# Surrogate-model predictions for real and hypothetical materials (not simulated directly)

We ran ML-HSE06 on orthorhombic Al5P3Se3 in Pmm2 and found that its ε_inf is 6.3.